What's the ML-estimated hardness of ScNi₆? It's 4.61 GPa. What's the ML-estimated hardness of HfNbCoMoW? It's 6.2 GPa.